Compound; Symmetry; Method; Result
Cs2Co3ScF12; P-1; ML-HSE; optical permittivity ε_opt 2.5
In2SnBi; Pmmn; ML-r2SCAN+rVV10; formation energy from the elements 0.0 eV/atom